Estimates, from a fitted model

Worth remembering: Zn0.98Fe0.02O has an ML-estimated band-gap energy of 3.26 electron-volts.
Worth remembering: K2AgGeSe4 has an ML-estimated band-gap energy of 1.96 electron-volts.
Worth remembering: F2 [No. 194] has an ML-estimated elastic stiffness c_11 of 7.8 GPa.
Worth remembering: LuGeB2Os2 has an ML-estimated Debye temperature θ_D of 447 K.
Worth remembering: LiClO3 has an ML-estimated highest phonon frequency of 970 cm^-1.
Worth remembering: CoTa4Se8 has an ML-estimated thermal conductivity k of 0.0414 W/(cm K).
Worth remembering: KNb(NaS2)2 has an ML-estimated band-gap energy of 2.99 electron-volts.
Worth remembering: La3CuInSe7 has an ML-estimated band-gap energy of 1.51 electron-volts.
Worth remembering: SrS0.94O0.06 has an ML-estimated band-gap energy of 4.28 electron-volts.
Worth remembering: Ba2MoPbO6 has an ML-estimated band-gap energy of 2.49 electron-volts.
Worth remembering: Zn3Bi2 (No. 164) has an ML-estimated elastic modulus of 39 GPa.
Worth remembering: HfNi2Sn2 has an ML-estimated Debye temperature θ_D of 245 K.